The room-temperature ML-estimated melting point of RbLuH4 comes to 960 K.
The room-temperature ML-estimated melting point of ZrSn3 comes to 1400 K.